Estimates for ideal, clean interfaces

crystal  theory  remark  result
P-3m1 Ta2C(0001) on Pm-3m MgPd(100)  ML-r2SCAN+rVV10  -  separation work 4.12 J m⁻²
CuZn(110) on a TaN(11−20) (ε-TaN type) substrate  ML-r2SCAN+rVV10  this method has passed no lab check, and failed one on pairs that react  ideal work of separation (W_sep) 1.86 J m⁻²
Hf2Te(001) grown on Cu(110)  ML-r2SCAN+rVV10  -  separation work 1.87 J m⁻²
Rh(111) grown on WTe2(001)  ML-r2SCAN+rVV10  -  separation work 1.67 J m⁻²
ThRh3(100) grown on TiSi2(001) (Fddd)  ML-r2SCAN+rVV10  -  separation work 5.34 J m⁻²
Ba5Sb4(100) grown on YNiBi(100)  ML-r2SCAN+rVV10  -  separation work 1.42 J m⁻²
Ti2O(01-11) grown on InS(101)  ML-r2SCAN+rVV10  this method failed a lab check: work of separation  separation work 2.33 J m⁻²
Cu2SnTe3(010) grown on Sb2Te(0001)  ML-r2SCAN+rVV10  -  separation work 0.26 J m⁻²
C2/c NdB3O6(10-1) on I-42m Cu2CdGeSe4(001)  ML-r2SCAN+rVV10  -  separation work 0.36 J m⁻²
VN(100) grown on SnTe(110)  ML-r2SCAN+rVV10  this method failed a lab check: work of separation  separation work 0.68 J m⁻²
Ti5Se4(100) grown on hexagonal NbN(10-10)  ML-r2SCAN+rVV10  -  separation work 0.74 J m⁻²
C2 Ni5Ge3(110) on I4/mmm TiH2(101)  ML-r2SCAN+rVV10  -  separation work 2.43 J m⁻²
Pmn21 WTe2(001) on Ibam Ti6Ge5(011)  ML-r2SCAN+rVV10  -  separation work 1.26 J m⁻²
NdZn(111) grown on YbIn(111)  ML-r2SCAN+rVV10  -  separation work 2.52 J m⁻²
Mg(0001) on a rock salt-structured KCl(110) substrate  ML-r2SCAN+rVV10  this method failed a lab check: a work of adhesion's change between two substrates  ideal work of separation (W_sep) 0.29 J m⁻²
hexagonal Co(10-11) grown on ErNiSb(110)  ML-r2SCAN+rVV10  this method failed a lab check: work of separation  separation work 2.84 J m⁻²